orthorhombic LaGeAsPH(110) [Pca21] | ML-r2SCAN | ionization potential (IP) 4.44 eV
MgZnAs4 [P2221] | ML-rev-vdW-DF2 | ΔEf -0.21 eV atom⁻¹
amorphous Ge56Al29Mg15 oxynitride with 13% N | ML-r2SCAN (remark: a learned potential made the glass) | formation energy -2.26 eV atom⁻¹
Ag5Zn7 [C2/m], Ag migration by the interstitial mechanism, path: the easiest | ML-r2SCAN on a learned potential's paths | migration energy 0.12 eV
GaAs0.6875Sb0.3125/Si0.375Ge0.5Sn0.125 heterojunction, strained to GaAs (001) | ML-HSE06 + spin-orbit coupling (remark: this method failed a lab check) | Ev(first layer) - Ev(second layer) -0.04 eV
hexagonal CaKF3 [P63/mmc], point defect S_{F} | ML-r2SCAN with HSE06 band edges (remark: further charges may be stable) | charge-state transition level (1+/0) referenced to the VBM 3.23 eV
tetragonal La2SrSi2(100) [P4/mbm] | ML-r2SCAN | vacuum work function 2.69 eV
monoclinic AgPt5Ba12(101) [C2/m] | ML-r2SCAN+rVV10 | vacuum work function 2.48 eV
tetragonal Cu2CoAl6O13 [P-4b2], point defect Ti_{Al} | ML-HSE06 (remark: further charges may be stable) | charge-state transition level (1+/0) referenced to the VBM 1.75 eV
Mo2B–AlAs(001) interface | ML-r2SCAN | interface energy E_int 1.78 J/m^2
monoclinic Sb3Au4Zn2 [C2/m] | ML-r2SCAN | bulk modulus B0 81 GPa
Rb3La7AgSb7O22 [Cc] | ML-r2SCAN | effective mass of holes 4.4 m_e